Estimates for ideal, clean interfaces

compound, functional, remark, W_sep [J/m^2]
Mo₃Ge (100) with a FeNi₃ (100) overlayer, ML-r2SCAN+rVV10, -, 4.94
MgCu₂ (100) with a Mo (100) overlayer, ML-r2SCAN+rVV10, -, 3.64
NaCl (100) with a TaS₂ (0001) overlayer, ML-r2SCAN+rVV10, this method failed a lab check: work of separation, 0.27
GaSb (110) with a Mo₃Si (110) overlayer, ML-r2SCAN+rVV10, this method failed a lab check: work of separation, 3.23
Ir (111) with a Co₂B (110) overlayer, ML-r2SCAN+rVV10, -, 5.09
Fd-3m Si(111) on Fddd BaAu2P4(001), ML-r2SCAN+rVV10, -, 2.12
La (111)–FeSi-type RhSi (110) interface, ML-r2SCAN+rVV10, "this method has passed no lab check, and failed one on pairs that react", 3.09
Ni (100) with a Ru (0001) overlayer, ML-r2SCAN+rVV10, -, 5.26
Fm-3m InTe(111) on P63/mmc PdTe(10-10), ML-r2SCAN+rVV10, -, 0.88
c-BN (110) with a Ti₉Se₂ (100) overlayer, ML-r2SCAN+rVV10, this method failed a lab check: work of separation, 2.65
TiSi₂ (010) (Fddd) with an Ag (111) overlayer, ML-r2SCAN+rVV10, -, 2.23
FeAs₂ (001) with a FeSn (101̄0) overlayer, ML-r2SCAN+rVV10, this method failed a lab check: work of separation, 1.91
SiO₂ (100) (P4₁2₁2) with a cubic TaN (100) overlayer, ML-r2SCAN+rVV10, this method failed a lab check: work of separation, 2.39
YbIn (110) with a TiB₂ (0001) overlayer, ML-r2SCAN+rVV10, -, 3.51
I4/m Nb5Te4(110) on Pm-3n Nb3Au(100), ML-r2SCAN+rVV10, -, 1.86
ScB₂ (101̄1) with a WC (101̄0) overlayer, ML-r2SCAN+rVV10, -, 4